Estimates, from a fitted model

ML-estimated band gap [eV]:
HgSb2Se4 is 1.05
Li(PH₃)I (Cmc2₁) is 4.30
Li₂ScAlS₄ is 3.32
Y₄Se₃O₄ is 1.86
Sc₀.₉₇Dy₀.₀₃CuCa₀.₀₃O₂ is 3.95
VO₄ (C2/c) is 2.09
Ba2SnTe2Se2 is 1.26
YbScTi₂O₇ is 3.33
B₂S₀.₅₅Se₂.₄₅ is 2.50
Cs₁.₈₈Na₀.₁₂Cd₃B₁₆O₂₈ is 4.68
Al₁.₃₆ZnGa₀.₆₄O₄ is 5.78
K₂Ga₂SiS₆ is 3.60
CsCdAs₀.₈Sb₀.₂ is 0.53
CeB₂IO₄ (P1̄) is 3.24
GdSc₀.₂In₀.₈O₃ is 4.34
BaTbAgS₃ (Pnma) is 2.47
Rb₀.₁AlAg₀.₉O₂ is 3.32
La₀.₆Ga₀.₄P is 0.72
BaCo₂O₄ is 1.22
Sr8Al10B12O41 is 5.94
Li₂.₄Na₀.₆N is 1.99
CsPr₂Rb₀.₅Ag₀.₅Se₄ is 2.07
AlInTl₄Te₅ is 0.95
SnBiPSe is 0.27
C₄H₂P₁.₂As₀.₈OCl₄ is 3.04
Eu₃Ir₀.₉₄Pt₀.₀₆O₇ is 1.13
DyTi₃Ga₃S₁₂ is 1.35
Yb6Mo0.2Ti0.8O12 is 3.80
Fe0.75Co0.25PS (Pbca) is 0.13
Se₀.₉₅S₀.₀₅ is 1.91
TbAgSe₂ (P4̄2₁m) is 1.65
Ba₃Er₂P₃.₈₄As₀.₁₆O₁₆ is 6.45